Surrogate-model predictions

At the ML-estimated r2SCAN+rVV10 level, a hexagonal PtSb(10-10)/cubic PbS(111) junction (remark: this method failed a lab check: work of separation) shows an ideal work of separation (W_sep) of 0.4 J m-2.
At the ML-estimated r2SCAN+rVV10 level, a 3C-Ag(100)/hexagonal Hf(10-10) junction shows an ideal work of separation (W_sep) of 2.8 J m-2.
At the ML-estimated r2SCAN+rVV10 level, a monoclinic Co2Al9(001)/bcc Cs(100) junction shows an ideal work of separation (W_sep) of 0.9 J m-2.
At the ML-estimated r2SCAN+rVV10 level, a tetragonal Ti2N(110)/tetragonal Pr2O2Te(101) junction (remark: this method failed a lab check: work of separation) shows an ideal work of separation (W_sep) of 2.1 J m-2.
At the ML-estimated r2SCAN+rVV10 level, an orthorhombic YSi(010)/cubic CoSi2(110) junction shows an ideal work of separation (W_sep) of 2.5 J m-2.
At the ML-estimated r2SCAN+rVV10 level, a CsCl-type YAg(110)/cubic Mo3Ge(100) junction shows an ideal work of separation (W_sep) of 3 J m-2.
At the ML-estimated r2SCAN+rVV10 level, Fm-3m Pd(111) on Pm-3m Ca3SnO(100) (remark: this method failed a lab check: work of separation) shows an ideal work of separation (W_sep) of 1.8 J m-2.
According to ML-estimated r2SCAN+rVV10, a cubic LaMg2(111)/Fe2P-type Pd2Si(10-10) junction has an ideal work of separation (W_sep) of 3.1 J m-2.
According to ML-estimated r2SCAN+rVV10, a cubic Nb3Pt(111)/body-centered cubic Li(110) junction has an ideal work of separation (W_sep) of 2.4 J m-2.
At the ML-estimated r2SCAN+rVV10 level, the V-ended V3Si(111) (A15 structure)/Na(110) interface (remark: this method has passed no lab check, and failed one on pairs that react) shows a separation work of 1.3 J m-2.
According to ML-estimated r2SCAN+rVV10, Fm-3m Li2Te(110) on Pnnm InS(010) has an ideal work of separation (W_sep) of 0.7 J m-2.
At the ML-estimated r2SCAN+rVV10 level, a rutile-type IrO2(100)/monoclinic MoO2(010) junction shows an ideal work of separation (W_sep) of 1.2 J m-2.